Output of a DFT surrogate (not first-principles results).

crystal, space group, functional, result
C10H4S4, C2221, ML-r2SCAN+rVV10, effective mass of holes 4.6 m0
film of KCuO2(010) [Cmcm] on Sc2Si2O7(110) [C2/m], -, ML-r2SCAN+rVV10 with HSE06 band edges, valence-band edge of KCuO2 above that of Sc2Si2O7 2.00 eV
Ba2YV4Zn6In3O24, P4/nmm, ML-r2SCAN, direction-averaged phonon thermal conductivity of the isotopically pure crystal at 300 K from the Boltzmann transport equation with r2SCAN 2.10 W/(m K)
BeTi2O4, P21/c, ML-r2SCAN+U, modulus of rigidity 101 GPa